The numbers that follow are not calculations or measurements: all are machine-learned estimates of what the specified method would give. Some random noise has been added.

For an interface between Hf3Si2 and Si(111) containing the Mn interstitial (remark: an idealized interface), the dopant segregation energy (positive if the dopant prefers the semiconductor interior to every interface site) expected from ML-estimated r2SCAN is -2.92 eV.
For Cr on Ge(001) with the C_Ge substitutional defect at the interface (remark: an idealized interface), we find the ML-estimated r2SCAN interface segregation energy to be -1.1 eV.
Here the best-site segregation energy for substitutional B sitting between the Pd film and the SiGe(110) surface (remark: an idealized interface) is given by ML-estimated r2SCAN as -0.77 eV.
The dopant segregation energy (best interface site relative to the semiconductor interior, negative if the interface is preferred) that ML-estimated r2SCAN assigns to the C_Si substitutional defect at the interface of Tl on SiGe(110) (remark: an idealized interface) is -0.7 eV.
[ML-estimated r2SCAN] The bulk-to-interface transfer energy (dopant energy at the best interface site minus that in the semiconductor) for substitutional Sn at the Sc2Pt (relaxed from COD 2106085)/Si(111) interface (remark: an idealized interface) is about -0.15 eV.
For one Mo atom in an interstitial position at the boundary between Si(111) and a film of Nb3In (relaxed from COD 1538629) (remark: an idealized interface), the interface segregation energy at the ML-estimated r2SCAN level of theory is -3.0 eV.
The bulk-to-interface segregation energy that ML-estimated r2SCAN assigns to a single Zn interstitial placed at the Ni3Ge (Cu3Au type)-on-Si(110) interface (remark: an idealized interface) is -2.0 eV.
Next is the Cr3Ge/SiGe(001) interface with N substituting for Si (remark: an idealized interface), where ML-estimated r2SCAN puts the segregation energy (final minus initial energy as the dopant leaves the semiconductor interior for the best interface site) at -2.52 eV.
We report the ML-estimated r2SCAN best-site segregation energy for Nb at an interstitial site at the plane of contact between Eu and Si(001) (remark: an idealized interface) as -4.1 eV.
With the ML-estimated r2SCAN functional, the interfacial segregation energy for substitutional Sn at the plane of contact between Sb and SiGe(001) (remark: an idealized interface) works out to -0.5 eV.
System: the TiGe2 (C54)/Ge(111) interface with Se substituting for Ge (remark: an idealized interface); functional: ML-estimated r2SCAN; segregation energy (minimum dopant energy over interface sites minus its energy within the semiconductor): -3.0 eV.
For the P-on-Si substitution at the plane of contact between amorphous Mg0.8Al0.2O1.1 and Si(001) (remark: an idealized interface; a learned potential made the glass), the segregation energy (negative when the best interface site is more stable than a site inside the semiconductor) expected from ML-estimated r2SCAN is -0.6 eV.
